formula; space group; system; method; VBM depth below vacuum [eV]
PbTiO3; I4/m; (100) surface; ML-r²SCAN; 5.53
paraelectric lithium tantalate; -; (01-12) surface plane; ML-r2SCAN+rVV10; 6.77
ZnAl₄SiP₆; I-42d; (110) surface plane; ML-r²SCAN; 5.89
bismuthyl nitrate; Aem2; (100) surface plane; ML-r2SCAN+rVV10; 8.16
LiBi₂At₇; P-1; (100) surface plane; ML-r2SCAN+rVV10; 6.13
C₂₀H₁₆N₂O; P-1; (001) surface plane; ML-r2SCAN+rVV10; 5.08
cesium perbromate; I4₁/amd; (100) surface plane; ML-r²SCAN; 7.74
KAlTe2; C2; (101) surface; ML-r²SCAN; 4.98
BaZn(BO3)Cl; P-6; (0001) surface; ML-r²SCAN; 5.82
Ba₂ZnCd₃As₄; C2/m; (100) surface plane; ML-r²SCAN; 3.82
AgGaMo₂O₈; P2/c; (110) surface plane; ML-r²SCAN; 7.16
TlInCl₄; Pbcm; (010) surface plane; ML-r²SCAN; 7.38